Co2P2Zn (space group I4/mmm)
functional: ML-r²SCAN
maximum phonon gap: 33 1/cm

C2CsCu (space group P4/mmm)
functional: ML-r²SCAN
maximum phonon gap: 1334 1/cm

Sb4SiTe4 (space group Pbam)
functional: ML-r2SCAN+rVV10
maximum phonon gap: 75 1/cm

lanthanum disilicide (LaSi2) (space group P4_332)
functional: ML-r²SCAN
maximum phonon gap: 56 1/cm

SrAg2SnSe2S2 (space group C2)
functional: ML-r2SCAN+rVV10
maximum phonon gap: 61 1/cm

ordered Al1.5Ga0.5Ru (space group Fd-3m)
functional: ML-r²SCAN
maximum phonon gap: 14 1/cm

Hg2MgS3 (space group Cc)
functional: ML-r2SCAN+rVV10
maximum phonon gap: 42 1/cm

As14Ga5Rb3 (space group P23)
functional: ML-r2SCAN+rVV10
maximum phonon gap: 14 1/cm

CaBi2F12 (space group P-1)
functional: ML-r2SCAN+rVV10
maximum phonon gap: 117 1/cm

C2NiRb (space group P4_2/mmc)
functional: ML-r²SCAN
maximum phonon gap: 1282 1/cm

BrCd3Gd2IrO7 (space group P-1)
functional: ML-r²SCAN
maximum phonon gap: 7 1/cm

MgO6Pd2 (space group P4_2/mnm)
functional: ML-r²SCAN
maximum phonon gap: 65 1/cm